Machine-learning estimates, not calculations

When P6/mmm LaGa2(10-12) on C2/m TiO(20-1) is calculated with ML-r2SCAN+rVV10, the work of separation per unit area is 1.6 J/m^2.